melt-quenched amorphous (ZrO₂)₀.₆₃(BaO)₀.₂₆(TiO₂)₀.₁₁ by ML-r²SCAN+rVV10 (remark: a learned potential made the glass) → density (d) 5.19 g cm⁻³
melt-quenched amorphous (HfO₂)₀.₇₅(Al₂O₃)₀.₁₁₉(Ta₂O₅)₀.₀₈₈(Y₂O₃)₀.₀₄₄ by ML-r²SCAN+rVV10 (remark: a learned potential made the glass) → density (d) 8.12 g cm⁻³
amorphous Si80La15Al5 oxynitride with 28% N by ML-r²SCAN+rVV10 (remark: a learned potential made the glass) → density (d) 3.30 g cm⁻³
amorphous Ni50Ir42Ta8 by ML-r²SCAN (remark: a learned potential made the glass) → density (d) 15.49 g cm⁻³
melt-quenched amorphous Si₀.₆₃Al₀.₃₇O₀.₇₈N₀.₆₉ by ML-r²SCAN+rVV10 (remark: a learned potential made the glass) → density (d) 2.90 g cm⁻³
a-Fe₇₄La₁₈C₈ (at.%) by ML-r²SCAN (remark: a learned potential made the glass) → density (d) 6.98 g cm⁻³
amorphous W66Pb21Al13 oxide by ML-r²SCAN+rVV10 (remark: a learned potential made the glass) → density (d) 6.05 g cm⁻³
melt-quenched amorphous (La₂O₃)₀.₈₃₅(ZrO₂)₀.₀₉₂(ZnO)₀.₀₇₃ by ML-r²SCAN+rVV10 (remark: a learned potential made the glass) → density (d) 6.17 g cm⁻³